| Compound | Functional | Remark | Threshold shift [V] |
|---|---|---|---|
| amorphous SiO2/HfO2 with an oxide layer of 75% W and 25% Sn | ML-r2SCAN | a learned potential made the glass; this method failed a lab check; the HfO2 is largely crystalline | -0.25 |
| amorphous SiO2/HfO2 with an oxide layer of 75% Tb and 25% Ga | ML-r2SCAN | a learned potential made the glass; this method failed a lab check; the HfO2 is largely crystalline | -0.32 |
| amorphous SiO2/HfO2 with an oxide layer of 50% Mo and 50% Tm | ML-r2SCAN | a learned potential made the glass; this method failed a lab check; the HfO2 is largely crystalline | -0.13 |
| a-SiO2/a-HfO2 (Th oxide layer) | ML-r2SCAN | a learned potential made the glass; this method failed a lab check; the HfO2 is largely crystalline | -0.41 |
| amorphous SiO2/HfO2 stack with an oxide layer whose cations are 75% tungsten and 25% tantalum | ML-r2SCAN | a learned potential made the glass; this method failed a lab check; the HfO2 is largely crystalline | -0.22 |
| amorphous SiO2/HfO2 with an oxide layer of 75% Ba and 25% Sr | ML-r2SCAN | a learned potential made the glass; this method failed a lab check; the HfO2 is largely crystalline | -1.33 |
| amorphous SiO2/HfO2 with an oxide layer of 75% W and 25% C | ML-r2SCAN | a learned potential made the glass; this method failed a lab check; the HfO2 is largely crystalline | -0.27 |
| amorphous SiO2/HfO2 stack with an oxide layer whose cations are 75% lithium and 25% neodymium | ML-r2SCAN | a learned potential made the glass; this method failed a lab check; the HfO2 is largely crystalline | -0.80 |
| a-SiO2/a-HfO2 (oxide layer: 50% Bi + 50% Nb, 10.9×10¹⁴ cations/cm²) | ML-r2SCAN | a learned potential made the glass; this method failed a lab check; the HfO2 is largely crystalline | -0.43 |
| amorphous SiO2/HfO2 stack with an oxide layer whose cations are 75% gallium and 25% vanadium | ML-r2SCAN | a learned potential made the glass; this method failed a lab check; the HfO2 is largely crystalline | 0.08 |
| amorphous SiO2/HfO2 stack with an oxide layer whose cations are 75% yttrium and 25% sodium | ML-r2SCAN | a learned potential made the glass; this method failed a lab check; the HfO2 is largely crystalline | -0.82 |
| amorphous SiO2/HfO2 stack with an oxide layer whose cations are 50% scandium and 50% titanium | ML-r2SCAN | a learned potential made the glass; this method failed a lab check; the HfO2 is largely crystalline | -0.07 |
| amorphous SiO2/HfO2 stack with an oxide layer whose cations are 75% terbium and 25% barium | ML-r2SCAN | a learned potential made the glass; this method failed a lab check; the HfO2 is largely crystalline | -0.72 |
| amorphous SiO2/HfO2 stack with an oxide layer whose cations are 50% magnesium and 50% radium | ML-r2SCAN | a learned potential made the glass; this method failed a lab check; the HfO2 is largely crystalline | -0.80 |
| amorphous SiO2/HfO2 stack with an oxide layer whose cations are 75% sodium and 25% promethium | ML-r2SCAN | a learned potential made the glass; this method failed a lab check; the HfO2 is largely crystalline | -1.37 |
| SiO2/HfO2 (amorphous, dipole layer: W oxide, cation dose: 3.6×10¹⁴/cm²) | ML-r2SCAN | a learned potential made the glass; this method failed a lab check; the HfO2 is largely crystalline | -0.22 |
| a-SiO2/a-HfO2 (oxide layer: 50% Sc + 50% V, 3.6×10¹⁴ cations/cm²) | ML-r2SCAN | a learned potential made the glass; this method failed a lab check; the HfO2 is largely crystalline | -0.16 |
| a-SiO2/a-HfO2 (oxide layer: 50% Sm + 50% Ta, 3.6×10¹⁴ cations/cm²) | ML-r2SCAN | a learned potential made the glass; this method failed a lab check; the HfO2 is largely crystalline | -0.25 |
| a-SiO2/a-HfO2 (U oxide layer) | ML-r2SCAN | a learned potential made the glass; this method failed a lab check; the HfO2 is largely crystalline | -0.26 |
| amorphous SiO2/HfO2 stack with an oxide layer whose cations are 75% titanium and 25% thallium | ML-r2SCAN | a learned potential made the glass; this method failed a lab check; the HfO2 is largely crystalline | -0.35 |
| amorphous SiO2/HfO2 with an oxide layer of 50% Nb and 50% La, at 10.9×10¹⁴ cations/cm² | ML-r2SCAN | a learned potential made the glass; this method failed a lab check; the HfO2 is largely crystalline | -0.37 |
| SiO2/HfO2 (amorphous, dipole layer: Mo oxide, cation dose: 10.9×10¹⁴/cm²) | ML-r2SCAN | a learned potential made the glass; this method failed a lab check; the HfO2 is largely crystalline | -0.25 |
| amorphous SiO2/HfO2 with an oxide layer of Ac | ML-r2SCAN | a learned potential made the glass; this method failed a lab check; the HfO2 is largely crystalline | -0.60 |